# Approximate values from a learned model

Formula, Symmetry, System, Theory, Remark, Result
Mg2Pt3Si, R-3m, -, ML-r²SCAN, -, bulk elastic modulus 165 GPa
Ba3CoAl3Sn2, I4/mmm, -, ML-HSE06, -, predicted energy gap 0.00 eV
amorphous SiO2/HfO2 with an oxide layer of 75% Fe and 25% Mo, -, -, ML-r²SCAN, a learned potential made the glass; this method failed a lab check; the HfO2 is largely crystalline, change in threshold voltage -0.199 V
NaHgGeAs2P5 (1 0 0), "I-42d, tetragonal", -, an ML model of the study of adsorption in HSE06+D4 (starting from r²SCAN's structures), -, E_ads(S) from HSE06+D4 -0.80 eV
interface of β-Al0.25In0.5Ga1.25O3 with β-(AlxGa1−x)2O3 (x = 0.625) grown on β-Al1.25Ga0.75O3(−201), -, -, an ML model of a dielectric-dependent hybrid+SOC, this method failed a lab check, valence band offset (first layer relative to the second layer) 0.74 eV
PdPb2 (2 1 1), "I4/mcm, tetragonal", -, ML-r²SCAN, -, vacuum work function 3.99 eV
ordered BiTe1.5Se1.5P, "Pm, monoclinic", -, ML-G0W0 with spin-orbit coupling, -, predicted energy gap 0.53 eV
Y12Pd10Ru3Rh7, Pm, -, ML-r²SCAN, -, intraband plasma frequency 2.49 eV
HfVTe4, "C2/m, monoclinic", -, ML-r²SCAN+rVV10, -, shear modulus 18.3 GPa
RuSb on top of AlGaN2 (10-10), -, -, ML-r²SCAN with HSE06 band edges, this method failed a lab check, barrier height ΦBn 2.11 eV
Zr3Mn2Ag, "P4/mmm, tetragonal", -, ML-r²SCAN, -, intraband plasma frequency 4.02 eV
Au (111) bonded to rock salt-structured KBr (110), -, -, ML-r²SCAN+rVV10, this method failed a lab check, work of separation W_sep 0.44 J/m²
NbCo2, P4/mmm, (116) surface, ML-RPBE, -, CH3 adsorption energy (RPBE) 0.21 eV
a-Y22Al13.2La4.8O60, -, -, ML-r²SCAN, a learned potential made the glass, energy of formation per atom -3.47 eV/atom
Cu2CdSnTeSe3, "Cm, monoclinic", "H_i, in the growth that favours it most", ML-r²SCAN+rVV10 with HSE06 band edges, further charges may be stable, energy of defect formation with the Fermi level at the gap centre 1.48 eV
Lu5Si3 on ZnTe(110), -, -, ML-r²SCAN, -, interfacial energy -0.16 J/m²
MgZrN2, Pna21, "neutral Mg vacancy, Mg-rich", ML-r²SCAN, -, defect formation energy 6.70 eV
TaPd2 on top of Ge (111), -, -, ML-r²SCAN with HSE06 band edges, this method failed a lab check, barrier height ΦBn 0.62 eV
Sc2Al8FeN11, "I-42m, tetragonal", "V_Al⁰, Al-rich", ML-r²SCAN, -, defect formation energy 8.18 eV
Cu2AsPO7, "Cm, monoclinic", -, ML-r²SCAN+U, without LO-TO splitting, highest-frequency Γ mode without LO–TO splitting 1095 cm⁻¹
NaVSi2N4, "P63/mmc, hexagonal", -, ML-r²SCAN+rVV10, -, shear modulus 113 GPa
Mg5VO6, "C2/m, monoclinic", at 300 K, ML-r²SCAN, -, isotopically pure lattice thermal conductivity 32.1 W/m·K
K3AlF6 (potassium hexafluoroaluminate), "Pna21, orthorhombic", F_i, ML-DD-RSH-CAM, further charges may be stable, donor level (+/0) above Ev 2.85 eV
V64NiAl31C32, "P-6m2, hexagonal", -, ML-r²SCAN, -, bulk elastic modulus 188 GPa
MnNiSi4, "P4/mmm, tetragonal", "Si diffusing interstitially, path: the easiest", ML-r²SCAN on a learned potential's paths, -, diffusion barrier 1.02 eV
AcTeS4F, "C2/m, monoclinic", -, ML-r²SCAN, without LO-TO splitting, highest-frequency Γ mode without LO–TO splitting 496 cm⁻¹
Yb2SiO5, "P21/c, monoclinic", -, ML-r²SCAN, -, conduction-band effective mass 47 m_0
Sb(0001) on Li3PO4(010) (lithiophosphate structure), -, -, ML-r²SCAN+rVV10 with HSE06 band edges, -, barrier height ΦBn 5.03 eV
interface of InxGa1−xP (x = 0.6875) with InxAl1−xP (x = 0.6875) grown on GaP(001), -, -, ML-HSE06+SOC, this method failed a lab check, conduction band offset (second layer relative to the first layer) 0.01 eV
crystalline MoIr gate on a-Al2O3, -, -, ML-r²SCAN, a learned potential made the glass; this method failed a lab check, EWF 4.75 eV
ordered Hf0.5Ti0.5Se2, "P2/m, monoclinic", -, ML-GW (G₀W₀@HSE06), -, predicted energy gap 0.68 eV
amorphous Si28N38C15H19 at 1.769 g/cm³, -, -, ML-r²SCAN+rVV10, a learned potential made the glass, modulus of elasticity 86 GPa